# Learned estimates of DFT results for real and hypothetical materials (not calculations)

LaTe (100) (Fm-3m) on a NbIr (101) (P4/mmm) substrate; ML-r²SCAN+rVV10; contact potential Vc -1.58 eV
HoMg (110) (Pm-3m) on a Nb3Si2 (100) (P4/mbm) substrate; ML-r²SCAN+rVV10; contact potential Vc 0.23 eV
V2GaC (0001) (P63/mmc) on a W (110) (Im-3m) substrate, lattice match 3; ML-r²SCAN+rVV10; contact potential Vc -0.14 eV
TaAs (103) (I41md) on a Ru (10-11) (P63/mmc) substrate, lattice match 4; ML-r²SCAN+rVV10; contact potential Vc -0.21 eV
Cr2AlC (0001) (P63/mmc) on a TaO2 (100) (P42/mnm) substrate; ML-r²SCAN+rVV10; contact potential Vc 0.24 eV
LaZn5 (10-10) (P6/mmm) on a VIr3 (111) (Pm-3m) substrate; ML-r²SCAN+rVV10; contact potential Vc -1.37 eV
LaMg (111) (Pm-3m) on a TiAl (110) (P4/mmm) substrate, lattice match 4; ML-r²SCAN+rVV10; contact potential Vc -1.45 eV
Fm-3m Cu(100) on P-3m1 Ta2C(01-11); ML-r²SCAN+rVV10; contact potential Vc 0.05 eV
TaAs2 (20-1) (C2/m) on a MgCu2 (100) (Fd-3m) substrate; ML-r²SCAN+rVV10; contact potential Vc 1.00 eV
Cmcm Zr3AlN(010) on Pmmn Cu3Ge(100), fit 4; ML-r²SCAN+rVV10; contact potential Vc -0.79 eV
Pm-3m NbO(100) on P63/mmc Mg2Si(10-10); ML-r²SCAN+rVV10; contact potential Vc -0.65 eV
Fm-3m PrH2(110) on Pm-3n Nb3Au(100); ML-r²SCAN+rVV10; contact potential Vc -2.41 eV
I4/mmm In(110) on Fm-3m Cu(110), fit 4; ML-r²SCAN+rVV10; contact potential Vc -0.43 eV
Pm-3m TiIr3(100) on I4/mmm In(101), fit 3; ML-r²SCAN+rVV10; contact potential Vc 1.15 eV
Mo (110) (Im-3m) on a ScAs (100) (Fm-3m) substrate; ML-r²SCAN+rVV10; contact potential Vc 0.38 eV
YNi2 (111) (Fd-3m) on a HfB2 (10-11) (P6/mmm) substrate; ML-r²SCAN+rVV10; contact potential Vc -0.67 eV
Im-3m Na(100) on Pm-3m MgPd(110); ML-r²SCAN+rVV10; contact potential Vc -1.50 eV
CuAl2 (211) (I4/mcm) on a MgB2 (0001) (P6/mmm) substrate; ML-r²SCAN+rVV10; contact potential Vc -1.46 eV
FeRh (110) (Pm-3m) on a NdSb (100) (Fm-3m) substrate; ML-r²SCAN+rVV10; contact potential Vc 0.90 eV
La (0001) (P63/mmc) on a LiGa (100) (Fd-3m) substrate; ML-r²SCAN+rVV10; contact potential Vc -0.42 eV
NbIr3 (100) (Pm-3m) on a Sr2Ru3O10 (10-1) (C2/m) substrate; ML-r²SCAN+rVV10; contact potential Vc -0.58 eV
NbAs (001) (I41md) on an AlB2 (0001) (P6/mmm) substrate; ML-r²SCAN+rVV10; contact potential Vc -1.77 eV
NbN (100) (Fm-3m) on an YRh2 (110) (Fd-3m) substrate; ML-r²SCAN+rVV10; contact potential Vc -1.11 eV
Fe (110) (Im-3m) on a CoGa (110) (Pm-3m) substrate; ML-r²SCAN+rVV10; contact potential Vc -0.03 eV